Values estimated by a neural network for real and hypothetical materials.

interface of In0.4375Al0.375Ga0.1875As0.9375P0.0625 with In0.625Al0.25Ga0.125As0.75Sb0.25, pseudomorphic on InP(001) by ML-HSE06+SOC (remark: this method failed a lab check) -> hole barrier from the first layer into the second -0.46 eV